# Machine-learning estimates for known or invented materials (not first-principles results)

We ran ML-r2SCAN+rVV10 on C6H4Cl4GaNSTe (space group P-1) and found that its electron band mass is 4.3 m₀.
When SrPdIrO6 (space group P-31c) is calculated with ML-r²SCAN, the electron band mass is 8.2 m₀.
We ran ML-r2SCAN+rVV10 on C15H11NO (space group P-1) and found that its electron band mass is 5.7 m₀.
When germanium nitride (space group P6_3/m) is calculated with ML-HSE06 with spin-orbit coupling where it matters, over all directions, the electron band mass is 0.263 m₀.
We ran ML-r2SCAN+rVV10 on C12H10Cl2Cu2P2 (space group P21/c) and found that its electron band mass is 3.8 m₀.
When InNb3O9 (space group Cc) is calculated with ML-r²SCAN, the electron band mass is 1.35 m₀.
When Ba2TmGaSe5 (space group Cmc2_1) is calculated with ML-r2SCAN+rVV10, the electron band mass is 0.273 m₀.
We ran ML-r2SCAN+rVV10 on Li3YCl6 (space group C2) and found that its electron band mass is 2.28 m₀.
When Li2BiSbW2S12 (space group P2/m) is calculated with ML-r2SCAN+rVV10, the electron band mass is 0.93 m₀.
We ran ML-r2SCAN+U on Li2NiSnS3O (space group F-43m) and found that its electron band mass is 1.08 m₀.
When Sr6CoN5 (space group P6_3/mcm) is calculated with ML-r²SCAN, the electron band mass is 6.4 m₀.
When Cs4Ca2Zn2CdCuO8 (space group Cm) is calculated with ML-r²SCAN, the electron band mass is 10.3 m₀.